junction between GaAs0.75P0.25 and GaAs0.4375Sb0.5625 on GaP(110) by ML-HSE06 + SOC => estimated bandgap of GaAs0.4375Sb0.5625 0.477 eV
KLi2Sb (#59) by ML-r²SCAN+rVV10 shifted to the HSE06 gap => direct optical absorption coefficient α at λ = 589 nm 1.3 per μm
Mg2(InO3)F (R-3c) by ML-r2SCAN => r2SCAN Eg w/o SOC 2.94 eV
Ag2Au3 (#139) by ML-r2SCAN => abs. cross section per particle volume (small sphere in water, 400–700 nm) 37.1 μm²/μm³